Estimates from a network trained on simulations for possibly hypothetical materials (not simulated directly):

ML-r²SCAN run on amorphous phosphorus indium oxide (In/(P+In) = 0.41) (remark: a learned potential made the glass) finished: static dielectric constant = 8